ML estimates

Formula & Functional & Electron injection barrier [eV] \\
\hline
W(110) on LiTaO3(10−10) (lithium niobate structure) & ML-r²SCAN+rVV10 with HSE06 band edges & 1.03 \\